P-3m1 SrZn2P2(10-11) on I-42d MgGeAs2(100)
functional: ML-r2SCAN+rVV10
remark: this method failed a lab check
work of separation: 0.71 J/m²

Pm-3m ScAl3(110) on Fm-3m Ca(100)
functional: ML-r2SCAN+rVV10
remark: this method failed a lab check
work of separation: 1.73 J/m²

TeO2(110)/Y2SiO5(11-1) interface
functional: ML-r2SCAN+rVV10
remark: this method failed a lab check
work of separation: 1.17 J/m²

CuAlS2(110)/Cu2ZnGeTe4(100) interface
functional: ML-r2SCAN+rVV10
remark: this method failed a lab check
work of separation: 0.33 J/m²

IrF3(01-12)/cubic TaN(100) interface
functional: ML-r2SCAN+rVV10
remark: this method failed a lab check
work of separation: 2.97 J/m²

Fm-3m Au(110) on Fm-3m SrO(100)
functional: ML-r2SCAN+rVV10
remark: this method failed a lab check
work of separation: 1.03 J/m²

Nb3Si2(100)/Sb(0001) interface
functional: ML-r2SCAN+rVV10
remark: this method failed a lab check
work of separation: 2.12 J/m²

ZrCoBi(110)/CdZnTe2(100) [zincblende (110)] interface, lattice match 2
functional: ML-r2SCAN+rVV10
remark: this method failed a lab check
work of separation: 1.66 J/m²

SiC(100) [F-43m]/Co2MnSi(111) interface
functional: ML-r2SCAN+rVV10
remark: this method failed a lab check
work of separation: 5.46 J/m²

Mo(111)/HoS(100) interface
functional: ML-r2SCAN+rVV10
remark: this method failed a lab check
work of separation: 2.26 J/m²

KMgH3(110)/OsAl2(001) interface
functional: ML-r2SCAN+rVV10
remark: this method failed a lab check
work of separation: 1.47 J/m²

Fm-3m Xe(100) on P4132 Nb3Al2C(100)
functional: ML-r2SCAN+rVV10
remark: this method failed a lab check
work of separation: 0.30 J/m²

Pm-3m HoMg(110) on P63mc InN(10-10)
functional: ML-r2SCAN+rVV10
remark: this method failed a lab check
work of separation: 2.99 J/m²

Pd3S(001)/ScPdSb(110) interface
functional: ML-r2SCAN+rVV10
remark: this method failed a lab check
work of separation: 2.46 J/m²

AlGaN2(010) [wurtzite (10-10)]/Cu3TaS4(100) interface
functional: ML-r2SCAN+rVV10
remark: this method failed a lab check
work of separation: 1.02 J/m²

TmMg(100)/Sr2Si(100) interface
functional: ML-r2SCAN+rVV10
remark: this method failed a lab check
work of separation: 1.22 J/m²

BaSiN2(010)/Ge(111) interface
functional: ML-r2SCAN+rVV10
remark: this method failed a lab check
work of separation: 0.68 J/m²

Ag5SbS4(010)/Hf5Te4(110) interface
functional: ML-r2SCAN+rVV10
remark: this method failed a lab check
work of separation: 0.87 J/m²

BaNiF6(11-20)/Mg2Si(110) interface
functional: ML-r2SCAN+rVV10
remark: this method failed a lab check
work of separation: 3.36 J/m²

Au(111)/CaSe(100) interface
functional: ML-r2SCAN+rVV10
remark: this method failed a lab check
work of separation: 0.88 J/m²

C2/c Ta2O5(110) on Immm LiC(101)
functional: ML-r2SCAN+rVV10
remark: this method failed a lab check
work of separation: 1.22 J/m²

P42/mnm IrO2(100) on R-3 ZnPtF6(01-12)
functional: ML-r2SCAN+rVV10
remark: this method failed a lab check
work of separation: 1.27 J/m²

Nb3S4(10-10)/AlInAs2(100) [zincblende (110)] interface
functional: ML-r2SCAN+rVV10
remark: this method failed a lab check
work of separation: 1.04 J/m²

Pnma GdGaO3(110) on R-3m PtCoO2(0001), fit 2
functional: ML-r2SCAN+rVV10
remark: this method failed a lab check
work of separation: 3.31 J/m²